Predictions of a model fitted to DFT for possibly hypothetical materials (not simulated directly):

formula  symmetry  functional  remark  result
Rb<sub>2</sub>SrTa<sub>2</sub>O<sub>7</sub>  P2<sub>1</sub>/c, No. 14  ML-HSE06  -  estimated E<sub>g</sub> 3.78 eV
Ti6ZnAl5  Cmmm  ML-r2SCAN  -  formation energy per atom -0.41 eV/atom
Cu(110)/CaAgAs(10-10)  -  ML-r²SCAN+rVV10 with HSE06 band edges  this method failed a lab check  Schottky barrier height for electrons 0.09 eV
Zr3Rh2IrIn3  P-6  ML-r2SCAN  -  estimated E<sub>g</sub> 0.00 eV
Ni3Rh2Pt3  Immm  ML-r2SCAN  -  intrinsic resistivity at 300 K 8.5 micro-ohm cm
Ca0.5Pb0.5ZrO3/PbTiO3 on PbTiO3(001)  -  an ML model of a dielectric-dependent hybrid with spin–orbit coupling  this method failed a lab check  barrier height for electrons going from Ca<sub>0.5</sub>Pb<sub>0.5</sub>ZrO<sub>3</sub> to PbTiO<sub>3</sub> -1.97 eV
Zr<sub>2</sub>GeSb  Cmcm, No. 63  ML-r²SCAN+rVV10  -  intraband plasma frequency 3.14 eV
Ra<sub>3</sub>YSe<sub>4</sub>  Cmmm, No. 65  ML-r²SCAN+rVV10  -  estimated E<sub>g</sub> 0.00 eV
CoFe3Te4  P2/m  ML-r2SCAN  -  elastic shear modulus 17.6 GPa
MgIn<sub>4</sub>S<sub>7</sub>  P-3m1, No. 164  ML-HSE06  -  estimated E<sub>g</sub> 1.61 eV
La<sub>4</sub>RuRh<sub>2</sub>  C2/m, No. 12  ML-PBEsol  -  intrinsic resistivity at 300 K 63 micro-ohm cm
SrTiO<sub>3</sub>(100) on Nb(110)  -  ML-r²SCAN+rVV10  this method failed a lab check  interfacial work of separation 2.69 J m-2